{"formula": "intermetallic Ba6Mg20In3", "sg": "R-3m", "xc": "ML-DFT-r2SCAN", "ħω_p [eV]": 2.3}
{"formula": "intermetallic Ca2AuGa2", "sg": "C2/m", "xc": "ML-DFT-r2SCAN", "ħω_p [eV]": 3.4}
{"formula": "intermetallic Sr4ZnGa2", "sg": "I4/mmm", "xc": "ML-DFT-r2SCAN", "ħω_p [eV]": 2.8}
{"formula": "strontium cobalt arsenide (Sr2CoAs3)", "sg": "Fmmm", "xc": "ML-DFT-r2SCAN", "ħω_p [eV]": 2.1}
{"formula": "intermetallic Sc4Zn2AgGa", "sg": "I-4m2", "xc": "ML-DFT-r2SCAN", "ħω_p [eV]": 3.4}
{"formula": "BaTi3Co4Cu2Rh", "sg": "P2/m", "xc": "ML-r²SCAN, from the Fermi surface", "directionally averaged Drude plasma energy [eV]": 2.5}
{"formula": "OPtAl9", "sg": "P6_3/mmc", "xc": "ML-DFT-r2SCAN", "ħω_p [eV]": 4.7}
{"formula": "intermetallic Sc2MgRu", "sg": "P4/mmm", "xc": "ML-DFT-r2SCAN", "ħω_p [eV]": 3.9}